Estimates, from a fitted model

Columns: ML-estimated total thermal conductivity [W/(m K)]; ML-estimated incompressibility [GPa]; ML-estimated indentation hardness [GPa]; ML-estimated Young modulus [GPa]; ML-estimated average atomic volume [Å³]
hexagonal Ag8SiSe6 [P63cm, #185] is 0.254, 48, 0.98, 33.7, 22
Cu0.506Au0.044Na0.4InPd2 is 57, 120, 3.49, 103, 16.1
K5GeP3 is 1.25, 21, 1.84, 26.2, 30
Ir0.58Ru0.054Rh0.306Se2 is 3.17, 110, 4.01, 112, 19.0
InGe2HO6 is 5.4, 80, 6.7, 115, 11.8
TmPdSb is 3.04, 100, 4.94, 121, 23
NaEuO2 is 4.92, 90, 5.1, 122, 14.4
CuIn0.61Ga0.39Se2 is 3.49, 60, 2.59, 66, 23
Ga8Re9As27P2 is 3.41, 120, 7.8, 186, 18.1
Mo(HO)2 is 8.2, 68, 4.81, 103, 8.6
InCu4Sb2 is 28.2, 80, 3.11, 85, 17.6
RbNa2H3 is 2.67, 17, 0.97, 30.5, 18.8
ZnCdSi2As4 is 4.57, 75, 7.3, 97, 22
Gd2As3H5O10 is 1.50, 53, 2.93, 64, 12.0
CsNaTe is 0.72, 15, 0.67, 19.7, 40
DyOsC2 is 15.1, 220, 11.3, 257, 12.9
Ba2TiSe2Te2 is 0.55, 34, 1.95, 43.8, 32
tetragonal LaZnSO [P4/nmm, #129] is 2.51, 77, 4.21, 105, 18.3
Ca5Ga2Sb6 is 1.38, 44, 2.75, 62, 29
SnHgS2 is 1.74, 27, 0.95, 35.7, 24
Sb8S9Te3 is 0.79, 29, 0.89, 37.7, 26
CuCr1.5Sn0.5S4 is 1.49, 90, 3.85, 94, 17.9
Ni0.49Ca0.51Se is 1.96, 52, 2.08, 65, 21
Sr2V1.2P0.8H2OF10 is 0.99, 47, 3.44, 53, 12.6
PSe5 is 1.38, 13, 0.65, 20.5, 28
Cu3TaS3.8Se0.2 is 3.20, 45, 3.03, 60, 20
Ag2HgGeSe4 is 0.433, 47, 1.21, 38.6, 26
C0.3Ga0.7 is 8.9, 110, 6.5, 172, 14.3
Ge3As4Ir is 5.3, 100, 6.9, 138, 20
ErFe4Ga12 is 10.2, 110, 5.7, 157, 15.6
HCaBrO is 2.99, 31, 1.38, 39.1, 17.6
CaMgGeO4 is 3.68, 100, 6.7, 128, 13.0